{"compound": "trigonal Mg2GaSe2", "space_group": "P3", "method": "ML-r²SCAN", "optical dielectric constant": 8.2}
{"compound": "crystalline PdNbN2 on amorphous HfO2 with 7 O/nm² between them", "method": "ML-r²SCAN", "remark": "a learned potential made the glass; this method failed a lab check", "effective metal work function [eV]": 5.44}